P42/mnm TiO2(110) on R-3m CaCN2(01-12) | ML-r2SCAN+rVV10 | interface dipole potential step ΔV 1.29 eV
Ca3Ti2O7(100) (Cmc2_1) deposited on Sm2O2Te(103) (I4/mmm) | ML-r2SCAN+rVV10 | interface dipole potential step ΔV -1.89 eV
InGaZnO4(11-20) (R3m) deposited on RuTe2(100) (Pa-3) | ML-r2SCAN+rVV10 | interface dipole potential step ΔV 0.31 eV
Fd-3m Ge(110) on Pnma GeS(001), fit 3 | ML-r2SCAN+rVV10 | interface dipole potential step ΔV 0.26 eV
SiS2(010) (Ibam) deposited on LaP(100) (Fm-3m) | ML-r2SCAN+rVV10 | interface dipole potential step ΔV -0.17 eV
SnO2(100) (P4_2/mnm) deposited on CdP2(010) (Pna2_1) | ML-r2SCAN+rVV10 | interface dipole potential step ΔV 1.46 eV
NiSi(111) (Pnma) deposited on CdP2(100) (Pna2_1), coincidence cell 2 | ML-r2SCAN+rVV10 | interface dipole potential step ΔV 0.56 eV
P63/mmc YSF(10-10) on Cmc21 Bi2SiO5(100) | ML-r2SCAN+rVV10 | interface dipole potential step ΔV 0.30 eV
TiW(110) (Fd-3m) [bcc (110)] deposited on C(111) (Fd-3m) | ML-r2SCAN+rVV10 | interface dipole potential step ΔV -1.94 eV
SrTiO3(100) (Pm-3m) deposited on K2Pt(110) (Fm-3m), coincidence cell 2 | ML-r2SCAN+rVV10 | interface dipole potential step ΔV 1.72 eV
C2/m Ni3Sn4(001) on Fm-3m RbCl(110) | ML-r2SCAN+rVV10 | interface dipole potential step ΔV 1.56 eV
Rh(111) (Fm-3m) deposited on InF3(0001) (R-3c) | ML-r2SCAN+rVV10 | interface dipole potential step ΔV -1.08 eV